Output of a DFT surrogate for materials that may not exist (not simulated directly)

When the (20-1) surface of Ca4Ti5Si4S22 (C2/m) (from the bulk band edges) is calculated with ML-r2SCAN, the ionisation energy is 6.36 eV.